formula & symmetry & system & theory & migration barrier [eV] \\
\hline
Ga2MoO5 & P2/c & O migration by the vacancy mechanism, charge: -2, path: the easiest & ML-r²SCAN on a learned potential's paths & 0.92 \\
PtSrAs2O5 & C2/c & As vacancy hopping, ion charge: 2, path: the easiest & ML-HSE06 on a learned potential's paths & 1.30 \\
CrCa2O4 & Pna21 & O vacancy hopping, ion charge: -2, path: the easiest & ML-HSE06 on a learned potential's paths & 0.50 \\
cubic zinc telluride & - & Te vacancy hopping, ion charge: -2, path: the easiest & ML-HSE06 on a learned potential's paths & 1.82 \\
Zn7CdSe8 & F-43m & Se interstitial migration, path: the easiest & ML-r²SCAN on a learned potential's paths & 0.28 \\
ZrLuBa2HO5 & Pmma & Ba interstitial migration, ion charge: 3, path: the easiest & ML-HSE06 on a learned potential's paths & 0.78 \\
UY2Ce2O10 & R-3m & Y vacancy hopping, ion charge: 2, path: the easiest & ML-r²SCAN on a learned potential's paths & 2.84 \\
GaAgBa2 & R3m & Ag interstitial migration, path: the easiest & ML-r²SCAN on a learned potential's paths & 0.33 \\
AlFe2B2 & I41/amd & Al vacancy hopping, path: the easiest & ML-r²SCAN on a learned potential's paths & 1.33 \\
C6H5Cl2NO & P21/c & C interstitial migration, ion charge: 2, path: the easiest & ML-HSE06 on a learned potential's paths & 0.74 \\
SnCa3Se & Pm-3m & Ca vacancy hopping, ion charge: 2, path: the easiest & ML-r²SCAN on a learned potential's paths & 0.54 \\
zinc metaarsenite & P42/mbc & Zn vacancy hopping, ion charge: 2, path: the easiest & ML-HSE06 on a learned potential's paths & 0.82 \\